amorphous Ta<sub>0.82</sub>Al<sub>0.18</sub>O<sub>2.32</sub> by ML-r2SCAN+rVV10 (remark: a learned potential made the glass) => density 6.92 g/cm³
amorphous Ba<sub>0.5</sub>Hf<sub>0.2</sub>Si<sub>0.17</sub>Ti<sub>0.13</sub>O<sub>1.5</sub> by ML-r2SCAN+rVV10 (remark: a learned potential made the glass) => density 5.45 g/cm³
amorphous Co<sub>52</sub>Fe<sub>14</sub>Nb<sub>15</sub>Si<sub>19</sub> by ML-DFT (r2SCAN) (remark: a learned potential made the glass) => density 7.91 g/cm³
amorphous Si<sub>0.65</sub>Ti<sub>0.2</sub>Al<sub>0.15</sub>O<sub>1.925</sub> by ML-r2SCAN+rVV10 (remark: a learned potential made the glass) => density 2.51 g/cm³